# Output of a DFT surrogate for possibly hypothetical materials

Calculations on the Ag(Cr) alloy at 700 K with ML-r2SCAN yield a free energy of grain boundary segregation of -0.03 eV.
Calculations on S in Ru at 900 K with ML-r2SCAN yield a free energy of grain boundary segregation of -1.62 eV.
With ML-r2SCAN, we obtain for the Ni(Sc) alloy at 550 K a free energy of grain boundary segregation of -0.95 eV.
Calculations on the Al(Fe) alloy at 500 K with ML-r2SCAN yield a free energy of grain boundary segregation of -0.36 eV.
Calculations on Na in Mo at 750 K with ML-r2SCAN yield a free energy of grain boundary segregation of -1.13 eV.
Calculations on the Al(H) alloy at 750 K with ML-r2SCAN yield a free energy of grain boundary segregation of -0.18 eV.
With ML-r2SCAN, we obtain for Au in Cu at 700 K a free energy of grain boundary segregation of -0.32 eV.
With ML-r2SCAN, we obtain for the Cu(Sc) alloy at 500 K a free energy of grain boundary segregation of -0.84 eV.
Calculations on the Au(Pt) alloy at 600 K with ML-r2SCAN yield a free energy of grain boundary segregation of -0.06 eV.
Calculations on F in hcp Co at 900 K with ML-r2SCAN yield a free energy of grain boundary segregation of -1.09 eV.
With ML-r2SCAN, we obtain for Hg in Cu at 400 K a free energy of grain boundary segregation of -0.55 eV.
With ML-r2SCAN, we obtain for the Ni(Tc) alloy at 500 K a free energy of grain boundary segregation of -0.22 eV.
With ML-r2SCAN, we obtain for Re in W at 650 K a free energy of grain boundary segregation of -0.56 eV.
Calculations on the Ru(Mo) alloy at 500 K with ML-r2SCAN yield a free energy of grain boundary segregation of -0.16 eV.
With ML-r2SCAN, we obtain for the Mo(C) alloy at 600 K a free energy of grain boundary segregation of -2.26 eV.
Calculations on F in Al at 650 K with ML-r2SCAN yield a free energy of grain boundary segregation of -0.74 eV.